Surrogate-model predictions

{"compound": "monoclinic HfO2", "system": "As_Hf substitution paired with Y substituting for Hf", "method": "ML-HSE06", "binding energy (positive if they attract) (As_Hf(-3) + Y_Hf(-1) → As_Hf–Y_Hf(-4)) [eV]": -0.44}
{"compound": "zinc-blende AlAs", "space_group": "F-43m", "system": "substitutional S on the As site as a nearest neighbour of the Cu-on-Al substitution", "method": "ML-HSE06", "energy gain upon Cu_Al(0) + S_As(+1) → Cu_Al–S_As(+1) [eV]": 0.45}
{"compound": "rhombohedral perovskite LaAlO3", "system": "substitutional calcium on the lanthanum sublattice paired with zinc substituting for lanthanum", "method": "ML-predicted HSE06", "binding energy of the neutral pair [eV]": 0.48}
{"compound": "cubic In2O3", "system": "H atom at an interstitial site beside substitutional S on the O sublattice", "method": "ML-estimated HSE06", "binding energy of the neutral pair [eV]": 0.15}
{"compound": "tetragonal SrTiO3", "system": "Cd_Sr-La_Sr pair", "method": "surrogate HSE06", "binding energy (positive if they attract) (between neutral defects) [eV]": -0.1}
{"compound": "4H-SiC", "system": "B-on-Si substitution and one F atom in an interstitial position on neighbouring sites", "method": "estimated HSE06", "binding energy with the Fermi level at mid-gap [eV]": 0.66}
{"compound": "CuAu-I ordered InGaAs2", "space_group": "P-4m2", "system": "complex of Be substituting for Ga and Mn substituting for In, an ordered alloy", "method": "ML-HSE06", "neutral complex dissociation energy [eV]": -0.05}
{"compound": "β-Ga2O3", "space_group": "C2/m", "system": "complex of Sn in place of one Ga atom and Ta substituting for Ga", "method": "surrogate HSE06", "binding energy evaluated at the conduction band's bottom [eV]": 0.04}